At the ML-r²SCAN level, Y4Ga2N (yttrium gallium nitride) in I4/mmm shows a predicted electronic band gap of 0.00 eV.

According to ML-r²SCAN, BaZnOSe in P63mc has a lattice contribution to the thermal conductivity at 300 K (directional average, single isotope per element, r2SCAN + BTE) of 3.7 W m-1 K-1.

At the ML-r²SCAN+rVV10 level, amorphous Y70Al11Zr10Hf9 oxynitride with 44% N (remark: a learned potential made the glass) shows a formation energy per atom of -2.78 eV atom⁻¹.

At the ML-r²SCAN level, Ce4HfSn5O20 (cerium hafnium tin oxide) in Aea2 (temperature: 300) shows a lattice contribution to the thermal conductivity at 300 K (directional average, single isotope per element, r2SCAN + BTE) of 5.8 W m-1 K-1.

At the ML-r²SCAN+rVV10 with HSE06 band edges level, Ir(001) on NaCl(001) (rock salt structure) shows an n-type Schottky barrier of 3.17 eV.

At the ML-r²SCAN level, crystalline LaN deposited on HfO2 (remark: a learned potential made the glass) shows a work of separation W_sep without relaxation of 2.26 J/m².

At the ML-r²SCAN+rVV10 level, the cubic HfO2 (110)/SnO2 (110) interface, lattice match 2 (remark: this method failed a lab check) shows a work of separation of 1.75 J/m².

At the ML-r²SCAN+rVV10 level, hafnium-tellurium-sulfur glass (4 at.% Hf, 44 at.% Te and 52 at.% S) (remark: a learned potential made the glass) shows a formation energy per atom of 0.04 eV atom⁻¹.